These calculated values have been blurred a little, so none is exact.

At the approximate HSE06 with spin–orbit coupling level, the ΔSBH for electrons for the Si$_{0.5}$Ge$_{0.5}$/amorphous Ti$_{0.33}$(Si,Ge)0.67 interface (sample 2) with Ga in place of Si at site 1 of layer 2 (neighboring atoms: 2 Ge and 2 Si) is 0.43 eV.
The ΔSBH for electrons obtained with approximate r²SCAN (VASP, unrelaxed, k points: 4) for Ga substituting for Si on the film side of the interface between Si and amorphous Ti$_{0.50}$Si$_{0.50}$ (sample 6, site 7, coordinated by 7 Ti and 3 Si) is about 0.10 eV.
Approximate r²SCAN (VASP, relaxed) predicts the ΔSBH for electrons for Sb for Ge in plane 5 (site 3, with 2 Ge and 2 Si as neighbours) at a contact of amorphous Ti0.50(Si,Ge)0.50 on Si0.5Ge0.5, sample 22 to be about -0.8 eV.
For C for Ge in plane 3 (site 3, with 2 Ge and 2 Si as neighbours) at a contact of amorphous Ti0.62(Si,Ge)0.38 on Si0.5Ge0.5, sample 1, we find the approximate HSE06 with spin–orbit coupling ΔSBH for electrons to be -0.07 eV.
For the B-on-Si defect in atomic layer 3 (site 4, next to 4 Si atoms) of the Si/amorphous Ti$_{0.50}$Si$_{0.50}$ junction, sample 14, the ΔSBH for electrons expected from approximate HSE06 (VASP, unrelaxed, k points: 2) is about 0.32 eV.
In the case of substitutional As on Si site 23, coordinated by 7 Ti and 2 Si, on the film side of the interface between Si and amorphous Ti$_{0.50}$Si$_{0.50}$ (wide sample 7), the ΔSBH for electrons from approximate r²SCAN (VASP, unrelaxed) is about -0.04 eV.
Based on approximate r²SCAN (VASP, relaxed), the ΔSBH for electrons for Se_Si at the a-Ti$_{0.50}$Si$_{0.50}$/Si contact (sample 14, plane 1, site 3, neighbours: 4 Ti, 2 Si) is estimated at -0.1 eV.
